YBi2O4Br in P4/mmm by ML-r²SCAN -> average LO phonon energy 45.0 meV